These calculated values have been blurred a little, so none is exact.

The energy barrier for migration within the (0 0 1) plane that approximate r2SCAN meta-GGA assigns to Co migration by the interstitial mechanism in WSe2 (P63/mmc, bulk 2H, charge 0, unpaired electrons: 1) (remark: At the lowest form or the saddle a carrier is only weakly bound, and spreads over much of the supercell) is about 0.58 eV.
[approximate HSE06 hybrid DFT] The migration barrier Em in the [0 0 1] direction for interstitial tantalum diffusion in hafnium oxide (Pca2₁, polar orthorhombic, +2 charge state, unpaired electrons: 1) (remark: r2SCAN's barrier changed by +0.33 eV from the smaller supercell to the larger, so it may not be converged in the cell's size) is about 2.92 eV.
Entry for Pm-3m KHgF3(110) on P63/mmc BN(0001): approximate r²SCAN+rVV10 with HSE06 band edges valence-band edge of the film above that of the substrate = -0.66 eV.
Entry for F migration by the interstitial mechanism in Nb (Im-3m, bcc): approximate r2SCAN meta-GGA 3D migration energy barrier Em = about 0.66 eV.
Within approximate r²SCAN (VASP, relaxed), the segregation energy with respect to a bulk site for the Al dopant occupying Si site 2 in plane 1 of an amorphous Ti₀.₅₀Si₀.₅₀ contact to Si (2 Ti and 2 Si nearest neighbors, sample 10) comes to -1.22 eV.
Result for the fluorine-nitrogen pair (FO–NO) in cubic scandium oxide (Ia3̄), approximate r2SCAN meta-GGA level, lowest total energy found for defects 3.64 Å apart minus that of the nearest pair in the 0 charge state: about -0.15 eV.
What does approximate r2SCAN meta-GGA give for the energy of the impurity replacing As in the third atomic layer of In₀.₅Ga₀.₅As with respect to the main interface site of O substituting for As at the In₀.₅Al₀.₅As/In₀.₅Ga₀.₅As(001) heterointerface (areal density 1.44 × 10¹⁴ cm⁻²)? 1.1 eV.
The approximate r²SCAN (VASP, relaxed, force limit: 0.01) prediction for the ΦBn shift of the Al impurity occupying Si site 3 in the amorphous Ti₀.₃₃Si₀.₆₇ contact film on Si (sample 1, neighbouring atoms: 5 Ti and 2 Si) is -0.03 eV.
The entry for indium substituted for germanium or silicon at the interface of Si₀.₇₅Ge₀.₂₅ grown on Si(110) (areal density 1.19 × 10¹⁴ cm⁻²) (remark: the alloy is an ordered stand-in) records the approximate r2SCAN meta-GGA dopant energy on the Si lattice site in the third Si atomic layer from the interface, relative to the primary interface site as about 0.11 eV.
Density functional theory with approximate r²SCAN+rVV10 with HSE06 band edges puts the valence-band edge of the bottom layer above that of the top layer for a Bi₂Te₂Se/antimonene heterobilayer (remark: unreliable, as it has next to no gap; this method failed a lab check: barrier for holes) at 0.71 eV.
The approximate HSE06 hybrid DFT result for the Ec − ε(0/-) of the boron-sulfur pair (BC–SC) in 4H-silicon carbide is about 0.67 eV.
Entry for an α-Tl(101̄0)/tetragonal Si₃Ge(210) [diamond structure (310)] junction (remark: this method failed a lab check: work of separation): approximate r²SCAN+rVV10 work of separation per unit area = about 1.4 J/m^2.
Evaluating the work of separation per unit area for Pca21 ZrO2(210) on R-3c CaCO3(10-11) with approximate r²SCAN+rVV10 gives 1.17 J/m^2.
The unrelaxed work of separation for a crystalline AlTi electrode on a-ZrO₂, with 4.5 interfacial O atoms per nm² (remark: a learned potential made the glass), according to approximate r2SCAN meta-GGA, is 3.2 J/m^2.
We consider the magnesium-nitrogen pair (MgSi–NC) in 4H-silicon carbide, for which the approximate r2SCAN meta-GGA pairing energy (Mg(Si)′ + N(C)• → (Mg(Si)–N(C))×, positive means attraction) is 1.7 eV.
According to approximate r²SCAN (Ansatz, on a learned potential's structure, mesh ang: 32), the ΔE_seg per defect for a Σ27(115) grain boundary in Cu with O in hole 1 equals -0.81 eV.
With approximate r2SCAN meta-GGA, the interfacial segregation energy relative to bulk Al₀.₂₅Ga₀.₇₅As for N substituting for As at the Al₀.₂₅Ga₀.₇₅As/GaAs(001) heterointerface (areal density 0.78 × 10¹⁴ cm⁻²) is about 0.07 eV.
